Estimates for ideal, clean interfaces

According to ML-estimated r2SCAN+rVV10, a hexagonal YB2(11-20)/orthorhombic NaAlF4(010) stack (remark: this method failed a lab check: work of separation) has a work of separation W_sep of 0.64 J/m2. According to ML-estimated r2SCAN+rVV10, an orthorhombic Ba3P4(010)/rhombohedral InSe(0001) stack has a work of separation W_sep of 0.39 J/m2.